Machine-learning estimates, not calculations

wurtzite GaN (P63mc), Te at a site normally held by N immediately neighbouring N on the Ga sublattice | ML-predicted HSE06 (remark: shallow levels aren't counted) | location of ε(+2/+1) above the valence band edge 0.91 eV